Output of a DFT surrogate for possibly hypothetical materials.

silver containing dissolved lanthanum at 850 kelvin; ML-r2SCAN meta-GGA; ΔG_seg (bulk → GB) -0.88 eV
copper containing dissolved cadmium at 900 kelvin; ML-r2SCAN meta-GGA; ΔG_seg (bulk → GB) -0.49 eV
aluminum containing dissolved nitrogen at 550 kelvin; ML-r2SCAN meta-GGA; ΔG_seg (bulk → GB) -0.36 eV
gold containing dissolved hafnium at 400 kelvin; ML-r2SCAN meta-GGA; ΔG_seg (bulk → GB) -0.20 eV